These notes report only estimates from a machine-learned model of what the named methods would give, not calculations or measurements. Some random noise has been added.

In estimated r2SCAN, the dopant segregation energy (best interface site relative to the semiconductor interior, negative if the interface is preferred) associated with a substitutional Mg atom at the Re/Si(001) interface (remark: an idealized interface) is -3.9 eV.
The table lists the estimated r2SCAN best-site segregation energy (interface minus semiconductor interior) for Mg substituting for Si in the interfacial region of Zr5Ge3 (Mn5Si3 type)/Si(001) (remark: an idealized interface) as -4.4 eV.
Estimated r2SCAN best-site segregation energy for Ge occupying one Si site at the interface of amorphous Ga0.7La0.3O1.5 on Si(001) (remark: an idealized interface; a learned potential made the glass): 0.20 eV.
When N on the Si sublattice at the junction of HfSn and Si(001) (remark: an idealized interface) is treated with estimated r2SCAN, the dopant segregation energy (positive if the dopant prefers the semiconductor interior to every interface site) is -2.8 eV.
Estimated r2SCAN | substitutional Al on the Si site at the Lu/Si(110) interface (remark: an idealized interface) | segregation energy | -0.8 eV
The predicted dopant segregation energy (positive if the dopant prefers the semiconductor interior to every interface site) for one B atom in an interstitial position at the interface of Rh2Si (Co2Si type) on SiGe(001) (remark: an idealized interface), using estimated r2SCAN, is -3.8 eV.
The estimated r2SCAN result for the segregation energy (final minus initial energy as the dopant leaves the semiconductor interior for the best interface site) of interstitial Sc at the interface between TiC and Si(111) (remark: an idealized interface) is -2.1 eV.
Checked the estimated r2SCAN dopant segregation energy for one Be atom in place of a host Ge atom where ZrSi meets Ge(001) (remark: an idealized interface) and got about -1.1 eV.
Property: interfacial segregation energy; system: BaGe6 (relaxed from COD 4341768) on Si(110) with a single Ta interstitial at the interface (remark: an idealized interface); estimated r2SCAN value: -1.4 eV.
Estimated r2SCAN puts the segregation energy (best interface site versus semiconductor bulk, negative values favour pile-up) for a single Sb atom replacing Si at the Si(110) face beneath a layer of Ca (remark: an idealized interface) at -1.6 eV.
[estimated r2SCAN] The segregation energy (best interface site versus semiconductor bulk, negative values favour pile-up) for an extra Mn atom between lattice sites at the interface of Ir2Si on Si(110) (remark: an idealized interface) is about -2.25 eV.
Entry for interstitial W placed at the NiSb (NiAs type)-on-Si(001) interface (remark: an idealized interface): estimated r2SCAN interface segregation energy (referenced to the dopant inside the semiconductor, negative if the best interface site attracts it) = -3.0 eV.
Applied to substitutional S on the Si site where Ti2In5 meets Si(111) (remark: an idealized interface), estimated r2SCAN gives the interfacial segregation energy as about -2.4 eV.
This section concerns an interstitial vanadium atom at the interface of Si(001) with an overlayer of amorphous Zr0.9Y0.1O1.95 (remark: an idealized interface; a learned potential made the glass), whose segregation energy per dopant atom in estimated r2SCAN is 0.0 eV.
Estimated r2SCAN segregation energy (dopant energy at the best interface site minus that inside the semiconductor) for a single vanadium interstitial at the boundary between Si(001) and a film of WNi4 (remark: an idealized interface): -2.3 eV.
The dopant segregation energy (best interface site relative to the semiconductor interior, negative if the interface is preferred) obtained with estimated r2SCAN for an interface between Pt2Sn3 (relaxed from COD 1522860) and Si(001) containing the N_i defect (remark: an idealized interface) is -2.0 eV.
Estimated interface segregation energy for the Ga_Si substitutional defect in the interfacial region of Yb (fcc)/Si(110) (remark: an idealized interface) (estimated r2SCAN): -1.1 eV.
